Machine-learning estimates for real and hypothetical materials

Task: estimate the ML-r²SCAN+rVV10 result for orthorhombic Sr3MgTe4 [Cmmm, no. 65].
Answer: zero-point vibrational energy (ZPVE) 18.9 meV per atom

Q: What does ML-r²SCAN+rVV10 give for monoclinic RbCuCl3 [C2/c, no. 15]?
A: The zero-point vibrational energy (ZPVE) is 26.0 meV per atom.

Task: estimate the ML-r2SCAN result for orthorhombic ordered Ba1.5Ca0.5Ge [Ibam, no. 72].
Answer: zero-point vibrational energy (ZPVE) 17.7 meV per atom

Q: What does ML-r²SCAN+rVV10 give for monoclinic MnTiS3 [P21/m, no. 11]?
A: The zero-point vibrational energy (ZPVE) is 41.7 meV per atom.

Q: What does ML-r2SCAN give for rhombohedral Sr3Er4O9 [R32, no. 155]?
A: The zero-point vibrational energy (ZPVE) is 50.0 meV per atom.

Q: What does ML-r²SCAN+rVV10 give for rhombohedral La2Sb [R-3m, no. 166]?
A: The zero-point vibrational energy (ZPVE) is 17.1 meV per atom.

Q: What does ML-r2SCAN give for orthorhombic ZrV2O6 [Pca21, no. 29]?
A: The zero-point vibrational energy (ZPVE) is 72.3 meV per atom.

Q: What does ML-r²SCAN+rVV10 give for monoclinic Pb2ZnO2Br2 [C2/m, no. 12]?
A: The zero-point vibrational energy (ZPVE) is 33.1 meV per atom.

Task: estimate the ML-r²SCAN+U result for triclinic Sc3PaTl6V4O23 [P-1, no. 2].
Answer: zero-point vibrational energy (ZPVE) 60.8 meV per atom

Q: What does ML-r²SCAN+rVV10 give for monoclinic C6H4Cl2CuBr2S [P21/m, no. 11]?
A: The zero-point vibrational energy (ZPVE) is 145 meV per atom.

Task: estimate the ML-r2SCAN result for orthorhombic AuLi14AlO16 [Pmmm, no. 47].
Answer: zero-point vibrational energy (ZPVE) 78 meV per atom

Task: estimate the ML-r2SCAN result for trigonal InAlNiO6 [P-31c, no. 163].
Answer: zero-point vibrational energy (ZPVE) 81 meV per atom

Task: estimate the ML-r2SCAN result for Pb2(BO3)Br [P321].
Answer: zero-point vibrational energy (ZPVE) 65.7 meV per atom

Task: estimate the ML-r2SCAN result for hexagonal Ca3Dy3As4Pt2 [P63, no. 173].
Answer: zero-point vibrational energy (ZPVE) 24.2 meV per atom

Q: What does ML-r2SCAN give for Ni2VAg [Fm-3m]?
A: The zero-point vibrational energy (ZPVE) is 31.5 meV per atom.

Q: What does ML-r²SCAN+U give for trigonal MgMnPO6 [P-31c, no. 163]?
A: The zero-point vibrational energy (ZPVE) is 84 meV per atom.

Task: estimate the ML-r2SCAN result for orthorhombic Mg6Si2N9 [Cmm2, no. 35].
Answer: zero-point vibrational energy (ZPVE) 87 meV per atom

Q: What does ML-r2SCAN give for cubic ordered Zr0.125Ti0.875N [Fm-3m, no. 225]?
A: The zero-point vibrational energy (ZPVE) is 70.9 meV per atom.

Task: estimate the ML-r²SCAN+U result for monoclinic Mn3MgMo2O9 [C2, no. 5].
Answer: zero-point vibrational energy (ZPVE) 65.5 meV per atom

Task: estimate the ML-r2SCAN result for cubic BeSe [F-43m, no. 216].
Answer: zero-point vibrational energy (ZPVE) 61.2 meV per atom

Task: estimate the ML-r²SCAN+U result for trigonal EuFeTeO6 [P-31c, no. 163].
Answer: zero-point vibrational energy (ZPVE) 67.0 meV per atom

Q: What does ML-r²SCAN+rVV10 give for tetragonal ordered Mg0.5Hg0.25Cd0.25S [I-42m, no. 121]?
A: The zero-point vibrational energy (ZPVE) is 38.3 meV per atom.

Q: What does ML-r²SCAN+U give for NiScAlO4 [P21]?
A: The zero-point vibrational energy (ZPVE) is 75 meV per atom.

Task: estimate the ML-r²SCAN+rVV10 result for monoclinic AuAsSe2 [Pm, no. 6].
Answer: zero-point vibrational energy (ZPVE) 24.3 meV per atom

Task: estimate the ML-r2SCAN result for tetragonal SrPt2Ge2 [I4/mmm, no. 139].
Answer: zero-point vibrational energy (ZPVE) 22.1 meV per atom

Task: estimate the ML-r²SCAN+U result for orthorhombic MgMn2V2O8 [Amm2, no. 38].
Answer: zero-point vibrational energy (ZPVE) 70.4 meV per atom

Task: estimate the ML-r2SCAN result for orthorhombic Ba2Ge [Pnma, no. 62].
Answer: zero-point vibrational energy (ZPVE) 14.6 meV per atom

Q: What does ML-r2SCAN give for monoclinic Zr2O(AsO4)2 [C2/m, no. 12]?
A: The zero-point vibrational energy (ZPVE) is 75 meV per atom.

Q: What does ML-r2SCAN give for monoclinic BaW2O5 [P21/c, no. 14]?
A: The zero-point vibrational energy (ZPVE) is 62.6 meV per atom.

Task: estimate the ML-r²SCAN+rVV10 result for C5H9N2LiO6 [I-42d].
Answer: zero-point vibrational energy (ZPVE) 202 meV per atom

Task: estimate the ML-r2SCAN result for monoclinic Ag5HgF4 [Cm, no. 8].
Answer: zero-point vibrational energy (ZPVE) 26.3 meV per atom

Q: What does ML-r²SCAN+U give for monoclinic CoP4O12 [P21, no. 4]?
A: The zero-point vibrational energy (ZPVE) is 97 meV per atom.